Q: What does ML-r2SCAN+rVV10 give for hexagonal In₂Ta₂NbS₆ (P6̄2m, No. 189)?
A: The shear modulus is 30 GPa.

Q: What does ML-r2SCAN and r2SCAN+rVV10 give for monoclinic C₁₁H₁₆O₂S₅ (P2₁, No. 4)?
A: The electronic permittivity is 3.0.

Q: What does ML-PBEsol+U give for rhombohedral Ba₈Zn₉Sb₆O₇ (R3̄m, No. 166)?
A: The static dielectric constant is 21.

Q: What does ML-r2SCAN+rVV10 give for monolayer α-In2Se3 (tetrahedral In down) on Al(111)?
A: The unrelaxed work of separation is 0.3 J/m².

Task: estimate the ML-r2SCAN and r2SCAN+rVV10 result for orthorhombic Ga₁₅Si₇Ge₇BiTe₁₅ (Imma, No. 74).
Answer: electronic permittivity 12

Task: estimate the ML-r2SCAN with HSE06 band edges result for GaSb (001) with a ZrAl₃ overlayer (remark: this method failed a lab check).
Answer: electron barrier 0.3 eV

Q: What does ML-DFT (r2SCAN) give for rhombohedral CeTh₃O₈ (R3̄m, No. 166) (temperature: 300)?
A: The mean lattice thermal conductivity with one isotope of each element at 300 K by the Boltzmann equation in r2SCAN is 10 W/(m K).

Q: What does ML-r2SCAN+rVV10 give for monoclinic ordered Mg₀.₅Zn₀.₅BeTe₂ (P2₁, No. 4)?
A: The formation energy is -0.6 eV/atom.

Q: What does ML-DFT (r2SCAN) give for the (0 1 0) facet of monoclinic C₁₂H₁₅N₃S₂ (Cc, No. 9)?
A: The ionization potential is 5.0 eV.

Task: estimate the ML-DFT (r2SCAN) result for triclinic Li₃SrCuS₃ (P1̄, No. 2).
Answer: electron effective mass 0.6 m_e

Task: estimate the ML-DFT (r2SCAN) result for the (1 0 4) facet of tetragonal Rh₄IrPd (P4/mmm, No. 123).
Answer: work function 5.2 eV

Task: estimate the ML-DFT (r2SCAN) result for tetragonal KSb₄F₁₃ (I4̄, No. 82).
Answer: estimated band gap 5.4 eV